Estimated by a model fitted to DFT

surrogate HSE06 predicts that a Cd_Ga substitution beside substitutional beryllium on the gallium sublattice in β-Ga2O3 has a binding energy of the complex formed via Be_Ga(0) + Cd_Ga(-1) → Be_Ga–Cd_Ga(-1) of 0.28 eV.
surrogate HSE06 predicts that Li at an interstitial site as a nearest neighbour of a single O vacancy in rutile GeO2 has a neutral complex dissociation energy of 0.69 eV.
ML-HSE06 predicts that substitutional W on the B site directly beside one Be atom in place of a host B atom in hexagonal BN has a Fermi-level-dependent binding energy at the conduction band's bottom of -0.33 eV.
ML-estimated HSE06 predicts that Be occupying one Al site with Si on the La sublattice as its nearest neighbour in rhombohedral LaAlO3 has a binding energy, neutral complex from neutral partners of 4.49 eV.
ML-estimated hybrid DFT (HSE06) gives Ga on Si's site next to interstitial vanadium (V, which isn't a vacancy) in diamond cubic Si [Fd-3m] a binding energy (positive if they attract) (Ga_Si(-1) + vanadium_i(+2) → Ga_Si–vanadium_i(+1)) of 1.1 eV.
ML-estimated HSE06 predicts that Al on Ga's site next to Al on Ga's site in zinc-blende GaP has a binding energy in the neutral charge state of -0.01 eV.
estimated HSE06 predicts that the Sr_Zn-Be_i complex in wurtzite ZnO has a binding energy for all-neutral constituents of 0.18 eV.
ML-estimated HSE06 predicts that Al on Hf's site next to Fe on Zr's site in HfZrO4 [Pc] (an ordered alloy) has a defect-pair binding energy for Al_Hf(-1) + Fe_Zr(-3) → Al_Hf–Fe_Zr(-4) of -0.15 eV.
surrogate HSE06 gives C on O's site next to W on Ce's site in fluorite CeO2 a fixed-charge binding energy for C_O(-2) + W_Ce(0) → C_O–W_Ce(-2) of 1.37 eV.
ML-predicted HSE06 predicts that the nearest-neighbour configuration of substitutional Sr on the Al site and C occupying one N site in wurtzite AlN [P63mc] has an energy gain upon C_N(+1) + Sr_Al(+1) → C_N–Sr_Al(+2) of 2.07 eV.
surrogate HSE06 gives the Na interstitial in the first coordination shell of the N-on-O substitution in θ-Al2O3 a binding energy (positive if they attract) (Fermi level at mid-gap) of 0.84 eV.
ML-estimated HSE06 gives Ta on the Zr site beside substitutional La on the Zr sublattice in zircon, ZrSiO4 a binding energy (positive if they attract) (Fermi level at the valence band's top) of 0.01 eV.
estimated HSE06 gives Ag at a site normally held by In and Ba substituting for Ga on neighbouring sites in InGaZnO4 [P2/m] (an ordered alloy) a binding energy of the -1 complex of 0.62 eV.
surrogate HSE06 gives a manganese interstitial next to interstitial nickel in diamond-cubic Ge [Fd-3m] a binding energy of the pair in charge state +1 of 0.32 eV.
ML-predicted HSE06 gives Mg on Mo's site next to W on Mo's site in bulk 2H-MoS2 a binding energy of the neutral pair of 0.03 eV.
ML-HSE06 predicts that a S_O substitution next to Sr on the Hf site in polar orthorhombic HfO2 has a defect-pair binding energy for S_O(+4) + Sr_Hf(0) → S_O–Sr_Hf(+4) of 3.24 eV.
surrogate HSE06 predicts that the 1NN complex of the P_N substitutional defect with one P atom in place of a host Ga atom in wurtzite GaN has a binding energy for P_Ga(0) + P_N(0) → P_Ga–P_N(0) of 1.04 eV.
surrogate HSE06 gives the Te_Sb-H_i pair in zinc-blende GaSb a binding energy (positive if they attract) (between neutral defects) of 1.22 eV.
surrogate HSE06 predicts that a complex of one Sn atom in place of a host Ga atom and one Ni atom in an interstitial position at nearest-neighbour separation in zinc-blende GaAs [F-43m] has a binding energy (positive if they attract) (Sn_Ga(+1) + Ni_i(0) → Sn_Ga–Ni_i(+1)) of 0.04 eV.
ML-estimated HSE06 gives a complex of Ag substituting for Si and substitutional Zn on the Si site at nearest-neighbour separation in β-Si3N4 a E_B (neutral) of 0.83 eV.
surrogate HSE06 gives interstitial C next to interstitial Mn in zinc-blende SiGe [F-43m] (an ordered alloy) a binding energy associated with C_i(0) + Mn_i(0) → C_i–Mn_i(0) of 1.88 eV.
surrogate HSE06 gives a nearest-neighbor pair of a N interstitial and a K atom occupying a Zr site in monoclinic ZrO2 a binding energy (positive if they attract) (K_Zr(0) + N_i(+2) → K_Zr–N_i(+2)) of 1.63 eV.
estimated HSE06 gives B at a site normally held by C and one Cu atom in an interstitial position on neighbouring sites in 3C-SiC a fixed-charge binding energy for B_C(-1) + Cu_i(+1) → B_C–Cu_i(0) of 1.23 eV.
surrogate HSE06 gives As on In's site next to Cd on In's site in zinc-blende InP a fixed-charge binding energy (q = -1) of 0.1 eV.